# Estimates from a network trained on simulations for real and hypothetical materials

Au₃RhSn(102) (Pnma, #62) by ML-r²SCAN => WF 4.77 eV
MnNi₂Ca₄C₅(001) (C2/m, #12) by ML-r²SCAN => WF 2.23 eV
UCu₂K₂Te₄(203) (C2/m, #12) by ML-r2SCAN+rVV10 => WF 4.02 eV
Ti2W (I4/mmm), (001) surface by ML-r²SCAN => WF 3.39 eV